Estimated by a model fitted to DFT

CuZn(110)/litharge-structured SnO(001) interface by surrogate r²SCAN+rVV10 (remark: this method failed a lab check: a work of adhesion's change between two substrates) → ideal work of separation 0.81 J m-2
Sc5Ge3(0001)/AcCl3(10-10) junction by surrogate r²SCAN+rVV10 (remark: this method failed a lab check: work of separation) → ideal work of separation 0.83 J m-2
Fm-3m ZrC(100) on Pnma P2O5(100) by surrogate r²SCAN+rVV10 (remark: this method failed a lab check: work of separation) → ideal work of separation 0.4 J m-2
HfC(100)/Y2Si2O7(010) junction by surrogate r²SCAN+rVV10 (remark: this method failed a lab check: work of separation) → ideal work of separation 1.41 J m-2
TiRu(110)/ZnSnAs2(110) junction by surrogate r²SCAN+rVV10 (remark: this method failed a lab check: work of separation) → ideal work of separation 2.63 J m-2
LaRh(111)/Mo2N(001) junction by surrogate r²SCAN+rVV10 → ideal work of separation 2.52 J m-2
Im-3m W(111) on P6/mmm SrPd5(11-21) by surrogate r²SCAN+rVV10 → ideal work of separation 3.99 J m-2
NbRh3(100)/Ag3Sn(001) junction by surrogate r²SCAN+rVV10 → ideal work of separation 3.08 J m-2
Pnma CaZrO3(010) on Fm-3m LiCl(100) by surrogate r²SCAN+rVV10 → ideal work of separation 0.72 J m-2
Sb(0001)/TiO2(100) (rutile type) interface by surrogate r²SCAN+rVV10 (remark: this method failed a lab check: a work of adhesion's change between two substrates) → ideal work of separation 0.28 J m-2
AgGaS2(101)/TiPtSn(110) junction by surrogate r²SCAN+rVV10 → ideal work of separation 1.69 J m-2
P42/mnm MnF2(100) on Pn-3m Ag2O(100) by surrogate r²SCAN+rVV10 → ideal work of separation 0.95 J m-2